Surrogate-model predictions

beta-Si3N4 (P63/m), Ge on Si's site next to interstitial Be
functional: estimated HSE
binding energy (positive if they attract) (Ge_Si(0) + Be_i(0) → Ge_Si–Be_i(0)): 1.53 eV

wurtzite ZnO, complex formed by interstitial Zn and La at the Zn position
functional: ML-estimated HSE
binding energy (positive if they attract) (Fermi level at the conduction band's bottom): -0.3 eV

α-Al2O3 (R-3c), Be on Al's site next to Li on Al's site
functional: ML-predicted HSE
binding energy (positive if they attract) (between neutral defects): 0.93 eV

3C-SiC, complex formed by Cl at the C position and Cl at the C position
functional: surrogate HSE
remark: shallow levels aren't counted
transition level above valence band (+2/+1): 2 eV

tetragonal ZrO2 (P42/nmc), diffusion of interstitial Ta, q=+3
functional: surrogate HSE
migration barrier: 2.07 eV

hcp Ti (P63/mmc), vacancy-mediated F diffusion on the Ti sublattice
functional: ML-predicted r²SCAN
migration barrier: 1.17 eV

diamond cubic Si (Fd-3m), Ga on Si's site next to Pd on Si's site
functional: ML-predicted HSE
binding energy (positive if they attract) (between neutral defects): 1.16 eV

rock-salt MgO (Fm-3m), diffusion of interstitial Sn, q=0
functional: estimated HSE
migration barrier: 0.64 eV

zinc-blende CdTe (F-43m), Sr on Cd's site next to interstitial Ni
functional: estimated HSE
remark: shallow levels aren't counted
transition level above valence band (+2/+1): 0.38 eV

2H-MoS2 (P63/mmc), Nb on Mo's site next to Si on S's site
functional: ML-estimated HSE
binding energy (positive if they attract) (between neutral defects): 0.22 eV

ferroelectric orthorhombic HfO2, complex formed by interstitial Na and Se at the O position
functional: ML-estimated HSE
binding energy (positive if they attract) (Fermi level at mid-gap): 0.15 eV

garnet Y3Al5O12 (Ia-3d), vacancy-mediated As diffusion on the O sublattice, q=+1
functional: ML-HSE
migration barrier: 2.19 eV